These calculated values have been blurred a little, so none is exact

{"formula": "alpha-Al2O3", "sg": "R-3c", "case": "Ge on Al's site next to interstitial O", "xc": "approximate HSE", "remark": "some electrons of Ge_Al(-3) may be the host's own", "E_bind (Fermi energy at the conduction band edge, positive means attraction) [eV]": -0.56}
{"formula": "BN", "sg": "F-43m, cubic", "case": "(C(B) + O(N)) complex", "xc": "approximate HSE", "E_bind (neutral pair from neutral constituents, positive means attraction) [eV]": 3.51}
{"formula": "m-HfO2", "case": "(F(O) + N(i)) complex", "xc": "approximate HSE", "remark": "F_O–N_i can rearrange into a lower defect; N_i can rearrange into a lower defect", "E_bind (F(O) (q = +1) + N(i) (q = -1) ⇌ (F(O)-N(i)) (q = 0), positive means attraction) [eV]": 0.82}
{"formula": "c-Si", "case": "(Se(Si) + F(i)) complex", "xc": "approximate HSE", "E_bind (neutral pair from neutral constituents, positive means attraction) [eV]": 1.76}
{"formula": "beta-Ga2O3", "case": "(Be(Ga) + N(O)) complex", "xc": "approximate HSE", "remark": "Be_Ga–N_O(+6) has rearranged away from the named sites; the host may rearrange around Be_Ga–N_O(+6); Be_Ga–N_O(+6) may not be converged", "E_bind (Be(Ga) (q = +1) + N(O) (q = +4) + h⁺ ⇌ (Be(Ga)-N(O)) (q = +6), positive means attraction) [eV]": 2.33}
{"formula": "ZrO2", "sg": "P42/nmc", "case": "Cu migration by the interstitial mechanism, tetragonal, charge +1", "xc": "approximate r²SCAN", "remark": "r2SCAN's barrier changed by -1.79 eV from the smaller supercell to the larger, so it may not be converged in the cell's size; With this defect the whole of the smaller supercell can distort from the tetragonal structure, and fall in r2SCAN by 0.7 eV; The lowest form's or the saddle's largest moves, in the smaller cell and then in HSE06, add up to over 0.8 Å, so HSE06's value is less sure", "three-dimensional migration energy [eV]": 1.66}
{"formula": "SiO2", "sg": "P3221", "case": "Pd migration by the interstitial mechanism, α-quartz, charge 0", "xc": "approximate HSE", "migration barrier E_m in the [0 0 1] direction [eV]": 0.01}
{"formula": "4H-SiC", "case": "Li(i) migration, singly positive", "xc": "approximate r²SCAN", "migration barrier in the (0 0 1) plane [eV]": 2.03}
{"formula": "wurtzite GaN", "case": "(Al(Ga) + Fe(Ga)) complex", "xc": "approximate HSE", "E_bind (Fermi energy at the conduction band edge, positive means attraction) [eV]": 0.51}
{"formula": "argutite (GeO2)", "case": "(Sb(Ge) + V(O)) complex", "xc": "approximate HSE", "E_bind (Sb(Ge) (q = +1) + V(O) (q = 0) ⇌ (Sb(Ge)-V(O)) (q = +1), positive means attraction) [eV]": 1.45}